Predictions of a model fitted to DFT (not simulated directly):

compound, functional, remark, result
Pnma LaCrO3(110) on R-3m SrCN2(01-12), ML-r2SCAN+rVV10 with HSE06 band edges, -, band offset VBM(LaCrO3) − VBM(SrCN2) -0.17 eV
"Ca2ZnN2 (001) [I4/mmm]/AlP (100) [F-43m] heterointerface, fit 2", ML-r2SCAN+rVV10 with HSE06 band edges, -, band offset VBM(Ca2ZnN2) − VBM(AlP) 0.32 eV
RbTmO2 (10-14) [R-3m]/Ag2SO4 (111) [Fddd] heterointerface, ML-r2SCAN+rVV10 with HSE06 band edges, 4f levels left out, band offset VBM(RbTmO2) − VBM(Ag2SO4) 0.52 eV
P (010) [Cmce]/ZnIn2Se4 (100) [I-4] heterointerface, ML-r2SCAN+rVV10 with HSE06 band edges, -, band offset VBM(P) − VBM(ZnIn2Se4) 1.95 eV
Al5C3N (0001) [P63/mmc]/BaPdS2 (010) [Cmcm] heterointerface, ML-r2SCAN+rVV10 with HSE06 band edges, -, band offset VBM(Al5C3N) − VBM(BaPdS2) 0.07 eV
ZrO2 (110) [P21/c]/Mg2Sn (111) [Fm-3m] heterointerface, ML-r2SCAN+rVV10 with HSE06 band edges, -, band offset VBM(ZrO2) − VBM(Mg2Sn) -4.74 eV
CaGe2O5 (10-1) [P-1]/K2PtCl6 (100) [Fm-3m] heterointerface, ML-r2SCAN+rVV10 with HSE06 band edges, -, band offset VBM(CaGe2O5) − VBM(K2PtCl6) -0.30 eV
Pb2O3 (100) [P21/c]/LaAlO3 (110) [Pm-3m] heterointerface, ML-r2SCAN+rVV10 with HSE06 band edges, -, band offset VBM(Pb2O3) − VBM(LaAlO3) 0.92 eV
CsAu (110) [Pm-3m]/Lu2SiO5 (11-1) [C2/c] heterointerface, ML-r2SCAN+rVV10 with HSE06 band edges, -, band offset VBM(CsAu) − VBM(Lu2SiO5) 3.08 eV
Fd-3m Mg2GeO4(111) on P-31m BaSb2O6(10-12), ML-r2SCAN+rVV10 with HSE06 band edges, -, band offset VBM(Mg2GeO4) − VBM(BaSb2O6) 0.61 eV
Nd2O2Te (103) [I4/mmm]/BN (0001) [P63/mmc] heterointerface, ML-r2SCAN+rVV10 with HSE06 band edges, 4f levels left out, band offset VBM(Nd2O2Te) − VBM(BN) 2.68 eV
GdNbO4 (010) [C2/c]/NaNO3 (10-11) [R-3c] heterointerface, ML-r2SCAN+rVV10 with HSE06 band edges, 4f levels left out, band offset VBM(GdNbO4) − VBM(NaNO3) 0.08 eV